Properties predicted by machine learning for real and hypothetical materials (not first-principles results):

With ML-r2SCAN, we obtain for Yb(OH)2 (0001) (space group #164) an E_surf of 0.33 J/m².
With ML-r²SCAN+rVV10 with HSE06 band edges, we obtain for monolayer Bi2Te3 on Td-WTe2 (remark: this method failed a lab check) an electron Schottky barrier of -0.25 eV.
With ML-r²SCAN+rVV10, we obtain for Fm-3m SrF2(111) on R-3m Pt3Te4(0001) (remark: this method failed a lab check) an interface separation energy of 0.31 J/m².
With ML-r²SCAN+rVV10 with HSE06 band edges, we obtain for Re (0001) on an orthorhombic perovskite-type LaInO3 (001) substrate an electron Schottky barrier of 1.23 eV.
Calculations on the (010) surface of CsAuI4O12 (space group P-1) (from the bulk band edges) with ML-HSE06 yield an E_vac − E_VBM of 8.04 eV.
Calculations on InAlAs2 (110) contacted by HfSi2 with ML-r2SCAN yield an interfacial energy of 0.70 J/m².
With ML-r²SCAN+rVV10 with HSE06 band edges, we obtain for P21/c BaO2H2(001) on R3m BaTiO3(11-20) a valence band offset of BaO2H2 with respect to BaTiO3 of -0.24 eV.
With ML-r²SCAN+U, we obtain for Nb2V3O8 (space group #29) a bulk modulus K of 165 GPa.
With ML-r²SCAN+U, we obtain for Be2NiMnGa2O8 (100) (space group #14) an E_vac − E_VBM of 6.42 eV.
With ML-r²SCAN+rVV10 with HSE06 band edges, we obtain for the Fm-3m Pt (110)/C2/c SrAl4O7 (110) interface (remark: this method failed a lab check) an electron Schottky barrier of 2.82 eV.
Calculations on Ca2ScAlSe5 (space group #36) with ML-r2SCAN yield a mh* of 1.05 m_e.
With ML-r²SCAN+rVV10, we obtain for Pt4Zr3Sb2Se3 (001) (space group #2) an E_surf of 0.69 J/m².